Machine-learning estimates, not calculations

## 4H-SiC in P63mc, Fe on Si's site next to a vacancy of Si
surrogate HSE06 results
association energy for (Fe_Si–v_Si)′ from Fe_Si′ + v_Si^{×} (isolated defects minus complex): 0.57 eV

## silicon, Cu at an interstitial site adjacent to H at an interstitial site
surrogate HSE06 results
association energy for Fermi level in the middle of the gap (isolated defects minus complex): 0.84 eV

## alumina in C2/m, diffusion of interstitial Re, θ-phase, charge state +2
estimated r2SCAN results
migration barrier: 1.21 eV

## zirconia in P4_2/nmc, diffusion of interstitial Pt, tetragonal, charge state +2
estimated r2SCAN results
migration barrier: 2.23 eV

## baddeleyite-type hafnium oxide, As-on-O substitution adjacent to a N-on-O substitution
ML-HSE06 results
remark: shallow levels aren't counted
ε(+1/0) − Ev: 2.71 eV

## zinc-blende CdTe in F-43m, Ga on Cd's site next to interstitial Ni
ML-predicted HSE06 results
association energy for neutral pair from neutral constituents (isolated defects minus complex): 0.13 eV

## GeO2 in P42/mnm, Mn migration by the interstitial mechanism, rutile, charge 0
surrogate r2SCAN results
migration barrier: 0.36 eV

## silica in P3_221, O-vacancy-assisted migration of O-site C, α-quartz, charge state +2
estimated r2SCAN results
migration barrier: 3.75 eV

## cubic yttrium oxide in Ia-3, Ge-on-Y substitution adjacent to a Ni-on-Y substitution
estimated HSE06 results
remark: shallow levels aren't counted
ε(-2/-3) − Ev: 4.65 eV

## β-gallium oxide in C2/m, Br-on-O substitution adjacent to a missing Ga atom
ML-predicted HSE06 results
remark: shallow levels aren't counted
ε(+1/0) − Ev: 1.39 eV

## aluminum nitride, Te-on-N substitution adjacent to a missing Al atom
ML-predicted HSE06 results
association energy for (Te_N–v_Al)^{•} from Te_N^{•} + v_Al^{×} (isolated defects minus complex): 4.94 eV

## bixbyite indium oxide in Ia-3, Mo-on-In substitution adjacent to N at an interstitial site
ML-estimated HSE06 results
association energy for (Mo_In–N_i)^{••} from Mo_In^{••} + N_i^{×} (isolated defects minus complex): 1.64 eV

## wurtzite GaN in P63mc, vacancy of Ga next to interstitial Li
ML-HSE06 results
remark: shallow levels aren't counted
ε(0/-1) − Ev: 1.05 eV

## beta-silicon nitride in P6_3/m, Ca-on-Si substitution adjacent to a Na-on-Si substitution
ML-predicted HSE06 results
association energy for Fermi level in the middle of the gap (isolated defects minus complex): -1.05 eV

## cubic boron arsenide, N-on-As substitution adjacent to a Sn-on-B substitution
ML-predicted HSE06 results
remark: shallow levels aren't counted
Ec − ε(+1/0): 0.88 eV

## zinc telluride, N-on-Te substitution adjacent to a Sr-on-Zn substitution
ML-predicted HSE06 results
association energy for (N_Te–Sr_Zn)′ from N_Te′ + Sr_Zn^{×} (isolated defects minus complex): 0.62 eV

## tantalum nitride in P-6m2, Ta-vacancy-assisted migration of Ta-site F, WC-type
ML-predicted r2SCAN results
migration barrier: 3.8 eV

## ordered Hf0.5Zr0.5O2 in Pc, C-on-Zr substitution adjacent to an In-on-Zr substitution, alloy with ordered site occupancy
estimated HSE06 results
remark: shallow levels aren't counted
ε(+1/0) − Ev: 0.9 eV

## beryllium oxide in P6_3mc, O-vacancy-assisted migration of O-site Se, wurtzite, charge state 0
estimated r2SCAN results
migration barrier: 5.39 eV

## zircon-type hafnium silicate, Ga-on-Hf substitution adjacent to a La-on-Hf substitution
estimated HSE06 results
remark: shallow levels aren't counted
ε(-2/-4) − Ev: 6.94 eV

## h-BN in P63/mmc, N on B's site next to Zn on B's site
ML-predicted HSE06 results
association energy for (N_B–Zn_B)′ from N_B^{×} + Zn_B′ (isolated defects minus complex): 0.64 eV

## tetragonal rutile tin dioxide, Si-on-Sn substitution adjacent to Cu at an interstitial site
ML-estimated HSE06 results
association energy for (Si_Sn–Cu_i)^{•••} from Si_Sn^{•} + Cu_i^{••} (isolated defects minus complex): 0.56 eV

## zinc oxide, Co at an interstitial site adjacent to interstitial Zn
ML-estimated HSE06 results
association energy for neutral pair from neutral constituents (isolated defects minus complex): -0.32 eV

## 2H-molybdenum disulfide, La-on-Mo substitution adjacent to a Si-on-S substitution
ML-HSE06 results
association energy for (La_Mo–Si_S)^{•} from La_Mo^{•} + Si_S^{×} (isolated defects minus complex): 1.29 eV

## anatase titanium dioxide in I4_1/amd, I-on-O substitution adjacent to a W-on-Ti substitution
estimated HSE06 results
remark: shallow levels aren't counted
Ec − ε(+3/+2): 0.59 eV

## zinc-blende Si0.5Ge0.5 in F-43m, F-on-Ge substitution adjacent to a H-on-Ge substitution, alloy with ordered site occupancy
estimated HSE06 results
association energy for (F_Ge–H_Ge)^{••} from F_Ge^{•••} + H_Ge′ (isolated defects minus complex): 1.39 eV

## YAG in Ia-3d, diffusion of interstitial I, garnet, charge state +1
estimated r2SCAN results
migration barrier: 0.97 eV

## gallium arsenide, Hf-on-Ga substitution adjacent to a Zn-on-Ga substitution
ML-predicted HSE06 results
association energy for (Hf_Ga–Zn_Ga)^{×} from Hf_Ga^{•} + Zn_Ga′ (isolated defects minus complex): 0.32 eV

## IGZO in P2/m, Be at an interstitial site adjacent to Be at an interstitial site, alloy with ordered site occupancy
ML-HSE06 results
association energy for (Be_i–Be_i)^{••••} from Be_i^{••} + Be_i^{••} (isolated defects minus complex): -1.12 eV